Estimates, from a fitted model

Columns: ML-estimated bulk modulus B [GPa]; ML-estimated melting temperature T_m [K]
CrFe0.9Sr0.1O3 = 213 1883
Co0.1924Fe0.7696C0.098Si0.94O2.989 = 116 1390
Cd3S2 (P-3m1) = 48.8 1101
KCaF3 = 50 1409
BAsS = 45.1 1046
TiB12 = 229 2200
Sr2Te11Eu2Co4 = 43.0 1158
Sr24Ni136 = 122 1550
Rb2SnF6 (P2_1/c) = 22.9 979
TaAlCo2Cl4O16 = 39.1 758
LiYC2 = 90 1772
Tb4P3 = 90 2281
K0.7Na1.3MgC2O6 = 60 1052
Ir4Ru = 338 2538
Pt0.85Co0.15 = 264 1723
PrAsO3 (Pnma) = 105 1480
Fe(BF4)F = 33.6 745
Ru4C (R-3m) = 317 1980
PbLuO2Cl (I4/mmm) = 58 1511
Ta2Mo2O9 = 200 1797
CuF = 62 867
Ce2Nd2Ge2O11 = 125 1890
Mo3Pd2C = 289 1850
HoCu2Sn2 = 85 1293